Machine-learning estimates, not calculations

| Formula | Symmetry | System | Functional | Result |
|---|---|---|---|---|
| diamond cubic Si | - | nearest-neighbor pair of a K interstitial and Se substituting for Si | estimated HSE06 | complex binding energy for total charge +2 -0.14 eV |
| polar orthorhombic HfO2 | Pca21 | one Al atom in place of a host Hf atom adjacent to interstitial O | ML-HSE06 | defect-pair binding energy for Al_Hf(-1) + O_i(+2) → Al_Hf–O_i(+1) 1.55 eV |
| hafnon, HfSiO4 | - | nearest-neighbor pair of a N atom occupying an O site and Ga replacing a Si atom | surrogate HSE06 | binding energy of the 0 complex 1.01 eV |
| quartz-type GeO2 | - | Y in place of one Ge atom next to a F atom at an interstitial site | ML-HSE06 | energy lowering upon pairing, Y_Ge(+1) + F_i(+1) → Y_Ge–F_i(+2) 1.06 eV |
| wurtzite GaN | - | Ga vacancy and a single Ga vacancy on neighbouring sites | estimated HSE06 | fixed-charge binding energy for v_Ga(0) + v_Ga(0) → v_Ga–v_Ga(0) 1.22 eV |
| HfZrO4 | Pc | nitrogen substituting for oxygen beside substitutional boron on the zirconium sublattice, an ordered alloy | ML-HSE06 | binding energy with the Fermi level at mid-gap 0.19 eV |
| θ-Al2O3 | - | Ge on Al's site next to Se on O's site | ML-estimated HSE06 | binding energy for E_F pinned at the valence band's top -1.33 eV |
| rutile TiO2 | - | Be_Ti-Mg_Ti complex | ML-predicted HSE06 | binding energy (positive if they attract) (Be_Ti(+1) + Mg_Ti(0) → Be_Ti–Mg_Ti(+1)) 0.81 eV |
| diamond-cubic Ge | Fd-3m | C substituting for Ge next to substitutional F on the Ge sublattice | surrogate HSE06 | pair binding energy (C_Ge(0) + F_Ge(-1) + e⁻ → C_Ge–F_Ge(-2)) 0.92 eV |
| diamond | - | nearest-neighbor pair of a Sn_C substitution and a K atom occupying a C site | ML-estimated HSE06 | Fermi-level-dependent binding energy at mid-gap 4.31 eV |
| fluorite CaF2 | - | one Si atom in place of a host F atom next to a single Li interstitial | estimated HSE06 | defect-pair binding energy for Si_F(+5) + Li_i(+1) → Si_F–Li_i(+6) -1.38 eV |
| zinc-blende GaAs | - | Zn at a Ga site beside K substituting for Ga | ML-HSE06 | association energy for K_Ga(-1) + Zn_Ga(-1) → K_Ga–Zn_Ga(-2) -0.06 eV |